Machine-learning estimates, not calculations

Hf0.5Zr0.5O2 in hafnia's polar orthorhombic form, with Hf and Zr in alternate (001) planes, complex of arsenic in place of one hafnium atom and a La_Hf substitution; surrogate HSE06; binding energy (positive if they attract) (As_Hf(+1) + La_Hf(0) → As_Hf–La_Hf(+1)): 0.56 eV
zinc-blende ZnSe, interstitially diffusing Nb, q = +2; ML-HSE06; energy barrier for diffusion (excluding formation): 1.47 eV